Cu₃Pd₁₇W₇Au [P3m1, #156] by ML-PBEsol → K0 236 GPa
TiPt₂Cu [I4/mmm, #139] by ML-r²SCAN+rVV10 → K0 238 GPa